formula  symmetry  system  theory  formation energy [eV]
NdRu6O12  P4/n  neutral O vacancy, O-rich  ML-DFT (r2SCAN)  3.59
Pd₃ZnSb₈  R3̄  Va_Sb× defect, Sb-rich  ML-DFT (r2SCAN)  1.43
Hf6BrN  R32  neutral N vacancy, N-rich  ML-DFT (r2SCAN)  3.86
Ac4KSe3  Cmmm  neutral K vacancy, K-rich  ML-r2SCAN+rVV10  0.93
ReRuOs₂  P6̄m2  Va_Re× defect, Re-rich  ML-DFT (r2SCAN)  3.50
Ba₂AgAsO  P1̄  Va_Ag× defect, Ag-rich  ML-r2SCAN+rVV10  0.44
ZrTi₂Ga₅  P4/mbm  Va_Ti× defect, Ti-rich  ML-r2SCAN+rVV10  2.27
RbMg₂(BO₃)F₂  R3̄c  Va_B× defect, B-rich  ML-DFT (r2SCAN)  10.54
IrNiGa  Pnma  neutral Ni vacancy, Ni-rich  ML-DFT (r2SCAN)  0.84
Sr₂Pt₂Cu  Immm  Va_Sr× defect, Sr-rich  ML-DFT (r2SCAN)  2.30
Co₅GaTe₂B₂  P4/mbm  Va_Te× defect, Te-rich  ML-DFT (r2SCAN)  1.36
BaLa3Se2S4  C2/c  neutral Se vacancy, Se-rich  ML-hybrid DFT (HSE06)  0.77